{"formula": "AgRh₂Ca₅", "sg": "I4/mcm, #140", "case": "single Rh ↔ Ag site swap, charge: 0", "xc": "ML-r2SCAN", "antisite pair formation energy (nearby sites) [eV]": 0.4}